{"compound": "amorphous 73Al2O3·27B2O3", "method": "ML-r2SCAN+rVV10", "remark": "a learned potential made the glass", "formation energy [eV/atom]": -3.03}
{"compound": "amorphous B71Co18Zr11", "method": "ML-r²SCAN", "remark": "a learned potential made the glass", "formation energy [eV/atom]": -0.21}
{"compound": "amorphous 66Ta2O5-34Bi2O3 (mol%)", "method": "ML-r2SCAN+rVV10", "remark": "a learned potential made the glass", "formation energy [eV/atom]": -2.59}
{"compound": "amorphous Mo75B23Al2", "method": "ML-r²SCAN", "remark": "a learned potential made the glass", "formation energy [eV/atom]": 0.08}
{"compound": "amorphous Sr77Al14B9 oxynitride with 46% N", "method": "ML-r2SCAN+rVV10", "remark": "a learned potential made the glass", "formation energy [eV/atom]": -2.05}
{"compound": "amorphous 33.3B2O3-66.7TiO2 (mol%)", "method": "ML-r2SCAN+rVV10", "remark": "a learned potential made the glass", "formation energy [eV/atom]": -2.90}
{"compound": "amorphous W70Fe30", "method": "ML-r²SCAN", "remark": "a learned potential made the glass", "formation energy [eV/atom]": 0.39}
{"compound": "amorphous Fe76B17Mo7", "method": "ML-r²SCAN", "remark": "a learned potential made the glass", "formation energy [eV/atom]": 0.09}
{"compound": "amorphous Al0.92Sn0.08O0.616N0.616", "method": "ML-r2SCAN+rVV10", "remark": "a learned potential made the glass", "formation energy [eV/atom]": -2.11}
{"compound": "amorphous 87HfO2·13SiO2", "method": "ML-r2SCAN+rVV10", "remark": "a learned potential made the glass", "formation energy [eV/atom]": -3.63}
{"compound": "amorphous Mo71Al29", "method": "ML-r²SCAN", "remark": "a learned potential made the glass", "formation energy [eV/atom]": 0.10}
{"compound": "amorphous Se47Sn23Al18Ga12 oxide", "method": "ML-r2SCAN+rVV10", "remark": "a learned potential made the glass", "formation energy [eV/atom]": -1.69}